Estimated by a model fitted to DFT

When Hf on B's site next to Sb on B's site in h-BN (P63/mmc) is calculated with surrogate hybrid DFT (HSE06), the E_bind for Hf_B¹⁺ + Sb_B¹⁺ -> (Hf_B-Sb_B)²⁺ (isolated defects minus complex) is -0.27 eV. We ran ML-estimated hybrid DFT (HSE06) on the C_O–Ti_Sn center in rutile tin dioxide (P4₂/mnm) (remark: shallow levels aren't counted) and found that its (1−/2+) defect level above the top of the valence band is 2.79 eV. We ran ML-predicted hybrid DFT (HSE06) on the Zn_Ge–Cuᵢ center in diamond-cubic germanium (Fd-3m) and found that its E_bind for EF at the CBM (isolated defects minus complex) is 0.77 eV. When N on O's site next to Re on Ga's site in beta-Ga2O3 (C2/m) is calculated with estimated hybrid DFT (HSE06) (remark: shallow levels aren't counted), the (0/1+) defect level above the top of the valence band is 3.25 eV. When Nb migration by the interstitial mechanism in GeO2 (P3121) (α-quartz, charge +3) is calculated with surrogate DFT (r2SCAN), the migration barrier is 1.17 eV. We ran surrogate hybrid DFT (HSE06) on the Ag_Zn–Mnᵢ center in zincite (zinc oxide) and found that its E_bind for Ag_Zn¹⁻ + Mnᵢ²⁺ -> (Ag_Zn-Mnᵢ)¹⁺ (isolated defects minus complex) is 1.73 eV. When Lu migration by the vacancy mechanism in HfO2 (P21/c) (monoclinic, on Hf's site, paired with a vacancy of Hf, charge -5) is calculated with ML-DFT (r2SCAN), the migration barrier is 2.89 eV. When the Ca_In–Hf_In center in bixbyite indium(III) oxide (Ia-3) is calculated with ML-predicted hybrid DFT (HSE06), the E_bind for EF at midgap (isolated defects minus complex) is 0.54 eV. When B on Si's site next to S on Si's site in diamond cubic Si (Fd-3m) is calculated with ML-hybrid DFT (HSE06), the E_bind for B_Si¹⁻ + S_Si¹⁺ -> (B_Si-S_Si)⁰ (isolated defects minus complex) is 0.5 eV. We ran surrogate hybrid DFT (HSE06) on the Be_Ca–Si_Ca center in fluorite calcium fluoride and found that its E_bind for Be_Ca²⁺ + Si_Ca²⁺ -> (Be_Ca-Si_Ca)⁴⁺ (isolated defects minus complex) is -0.15 eV. When the N_O–Oᵢ center in monoclinic zirconium dioxide (P2₁/c) is calculated with ML-predicted hybrid DFT (HSE06) (remark: shallow levels aren't counted), the (3−/1−) defect level above the top of the valence band is 2.89 eV. When Cl on C's site next to H on C's site in C (Fd-3m) is calculated with ML-hybrid DFT (HSE06), the E_bind for Cl_C¹⁻ + H_C¹⁻ -> (Cl_C-H_C)²⁻ (isolated defects minus complex) is 6.42 eV. We ran ML-estimated hybrid DFT (HSE06) on the Si_O–Fᵢ center in α-quartz silica (P3₂21) (remark: shallow levels aren't counted) and found that its (0/1+) defect level below the bottom of the conduction band is 3.92 eV. We ran estimated DFT (r2SCAN) on diffusion of the W_Si-V_Si complex in 4H-silicon carbide (q=-1) and found that its migration barrier is 3.92 eV. We ran surrogate hybrid DFT (HSE06) on the Ca_Al–Clᵢ center in α-aluminum oxide (R-3c) and found that its E_bind for EF at the CBM (isolated defects minus complex) is 0.3 eV. We ran ML-predicted hybrid DFT (HSE06) on N on As's site next to interstitial Ni in CuAu-I ordered InGaAs2 (P-4m2) (an ordered alloy) and found that its E_bind for N_As⁰ + Niᵢ¹⁺ -> (N_As-Niᵢ)¹⁺ (isolated defects minus complex) is 0.17 eV. We ran ML-predicted hybrid DFT (HSE06) on B on As's site next to Na on B's site in cubic BAs (F-43m) (remark: shallow levels aren't counted) and found that its (2−/1−) defect level above the top of the valence band is 1.16 eV. When F hopping between interstitial positions in rutile titanium dioxide (q=-1) is calculated with ML-predicted hybrid DFT (HSE06), the migration barrier is 0.57 eV. We ran surrogate hybrid DFT (HSE06) on As on Se's site next to P on Se's site in zinc-blende ZnSe (F-43m) (remark: shallow levels aren't counted) and found that its (0/1+) defect level above the top of the valence band is 0.21 eV. When Co migration by the vacancy mechanism in Au (Fm-3m) (fcc, on Au's site, paired with a vacancy of Au) is calculated with ML-DFT (r2SCAN), the migration barrier is 0.44 eV. When diffusion of the Ba_Y-V_Y complex in rhombohedral yttrium oxyfluoride (q=-4) is calculated with ML-hybrid DFT (HSE06), the migration barrier is 2.97 eV. We ran estimated hybrid DFT (HSE06) on the Mg_Sn–Sc_Sn center in alpha-tin monoxide (P4/nmm) and found that its E_bind for Mg_Sn⁰ + Sc_Sn¹⁻ -> (Mg_Sn-Sc_Sn)¹⁻ (isolated defects minus complex) is 0.27 eV. We ran ML-hybrid DFT (HSE06) on the Be_Ga–La_Ga center in zinc-blende gallium arsenide and found that its E_bind for Be_Ga¹⁻ + La_Ga⁰ -> (Be_Ga-La_Ga)¹⁻ (isolated defects minus complex) is 0.21 eV. When Be on La's site next to interstitial F in rhombohedral LaAlO3 (R-3c) is calculated with ML-hybrid DFT (HSE06) (remark: shallow levels aren't counted), the (2−/1−) defect level above the top of the valence band is 1.46 eV. We ran ML-predicted hybrid DFT (HSE06) on a vacancy on the Si sublattice next to an interstitial vanadium atom in sinoite (disilicon dinitride oxide) and found that its E_bind for V_Si⁰ + vanadiumᵢ¹⁺ -> (V_Si-vanadiumᵢ)¹⁺ (isolated defects minus complex) is 5.29 eV. When the Be_Ga–Ta_Ga center in wurtzite gallium nitride is calculated with estimated hybrid DFT (HSE06), the E_bind for EF at midgap (isolated defects minus complex) is 1.09 eV. When F on O's site next to Ge on Sr's site in tetragonal SrTiO3 (I4/mcm) is calculated with ML-hybrid DFT (HSE06), the E_bind for F_O¹⁺ + Ge_Sr²⁻ -> (F_O-Ge_Sr)¹⁻ (isolated defects minus complex) is 0.17 eV. When Ge migration by the vacancy mechanism in CdTe (F-43m) (zinc-blende, on Cd's site, paired with a vacancy of Cd, charge -2) is calculated with ML-estimated DFT (r2SCAN), the migration barrier is 1.49 eV. We ran ML-predicted hybrid DFT (HSE06) on the Ge_Si–S_N center in beta-silicon nitride (remark: shallow levels aren't counted) and found that its (1−/1+) defect level above the top of the valence band is 3.58 eV. We ran ML-estimated hybrid DFT (HSE06) on the As_W–Y_W center in tungstenite (tungsten disulfide) (P6₃/mmc) and found that its E_bind for neutral defects (isolated defects minus complex) is 0.6 eV. We ran surrogate hybrid DFT (HSE06) on Li on Sc's site next to interstitial Li in cubic Sc2O3 (Ia-3) (remark: shallow levels aren't counted) and found that its (1−/1+) defect level below the bottom of the conduction band is 4.83 eV. We ran ML-predicted hybrid DFT (HSE06) on Li on Zr's site next to Ta on Hf's site in HfZrO4 (Pc) (an ordered alloy) and found that its E_bind for Li_Zr¹⁺ + Ta_Hf¹⁺ -> (Li_Zr-Ta_Hf)²⁺ (isolated defects minus complex) is 0.17 eV.